Machine-learning estimates, not calculations

compound	theory	remark	W_sep [J m⁻²]
Fm-3m PaN(100) on P-3m1 SrMg2N2(10-11)	ML-r²SCAN+rVV10	this method failed a lab check: work of separation	1.7
Al(110) (Fm3̄m)/MoB(001) (I4₁/amd) interface	ML-r²SCAN+rVV10	-	2.9
Nb₂AlC(0001) (P6₃/mmc)/Mo₂C(101) (Pbcn) interface	ML-r²SCAN+rVV10	-	4.9
LaTe(100) (Fm3̄m)/YbIn(100) (Pm3̄m) interface	ML-r²SCAN+rVV10	-	1.2
Fm-3m Pd(100) on Imma BaAg2(011)	ML-r²SCAN+rVV10	-	2.6
IrGe₄(101̄1) (P3₁21)/NbN(100) (Fm3̄m) interface	ML-r²SCAN+rVV10	-	1.8
Mn₂Au(001) (I4/mmm)/TaN(101̄0) (P6̄m2) interface	ML-r²SCAN+rVV10	-	2.7
Pd(111) (Fm3̄m)/ZrMo₂(110) (Fd3̄m) interface	ML-r²SCAN+rVV10	-	5.1
TiPtGe(110) (F4̄3m)/Cu₂ZnSiTe₄(110) (I4̄2m) interface	ML-r²SCAN+rVV10	-	1.7
Pm-3m YAg(111) on P63/mmc Zr(10-11)	ML-r²SCAN+rVV10	-	2.6
W₅Si₃(100) (I4/mcm)/BaMgF₄(010) (Cmc2₁) interface	ML-r²SCAN+rVV10	this method failed a lab check: work of separation	0.6
Co₂FeSi(110) (Fm3̄m)/CuAlO₂(011̄2) (R3̄m) interface	ML-r²SCAN+rVV10	this method failed a lab check: work of separation	1.4
OsSi(100) (P2₁3)/Sr₄P₂O(001) (I4/mmm) interface	ML-r²SCAN+rVV10	-	2.6
B₁₃C₂(011̄2) (R3̄m)/LaB₆(111) (Pm3̄m) interface	ML-r²SCAN+rVV10	-	2.8
Ni₃Sn₄(100) (C2/m)/MgCl₂(0001) (P3̄m1) interface	ML-r²SCAN+rVV10	this method failed a lab check: work of separation	0.5
MoP(0001) (P6̄m2)/NiSi₂(111) (Fm3̄m) interface	ML-r²SCAN+rVV10	-	4.3
Sr₄As₂O(001) (I4/mmm)/SrS(100) (Fm3̄m) interface	ML-r²SCAN+rVV10	-	0.5
NbN(100) (Fm3̄m)/Ag(110) (Fm3̄m) interface	ML-r²SCAN+rVV10	-	1.5
ThSe(100) (Fm3̄m)/FeNi₃(111) (Pm3̄m) interface	ML-r²SCAN+rVV10	-	2.8
Ta₂GaC(0001) (P6₃/mmc)/Na(100) (Im3̄m) interface	ML-r²SCAN+rVV10	-	1.5
NaTaO₃(120) (orthorhombic perovskite type)–Na(110) interface	ML-r²SCAN+rVV10	this method failed a lab check: a work of adhesion's change between two substrates	0.7
Fm-3m ThN(100) on Im-3m Li(100)	ML-r²SCAN+rVV10	-	1.3
Li(111) (Im3̄m)/Ni₃Ge(110) (Pm3̄m) interface	ML-r²SCAN+rVV10	-	2.7
Pnma NiSi(001) on Fm-3m ThO2(111)	ML-r²SCAN+rVV10	this method failed a lab check: work of separation	1.5
R-3 CaSnF6(01-12) on P63/mmc InGaO3(0001)	ML-r²SCAN+rVV10	-	0.9
GaAs(110) (F4̄3m)/NaInSe₂(101̄4) (R3̄m) interface	ML-r²SCAN+rVV10	-	0.5
TaIrTe₄(001) (Pmn2₁)/CuBr(110) (F4̄3m) interface	ML-r²SCAN+rVV10	this method failed a lab check: work of separation	0.2
TaAs(001) (I4₁md)/Ba₂ZrS₄(001) (I4/mmm) interface	ML-r²SCAN+rVV10	this method failed a lab check: work of separation	0.3
Pa-3 PdAs2(110) on R-3 Ba2BiSbO6(11-20)	ML-r²SCAN+rVV10	this method failed a lab check: work of separation	1
TaB₂(0001) (P6/mmm)/K₃OI(100) (Pm3̄m) interface	ML-r²SCAN+rVV10	this method failed a lab check: work of separation	1.6
Fd-3m LuIr2(110) on I4/m Nb5Te4(100)	ML-r²SCAN+rVV10	-	1.7
Pnma BaH2(100) on R-3m TlBiS2(01-12)	ML-r²SCAN+rVV10	-	1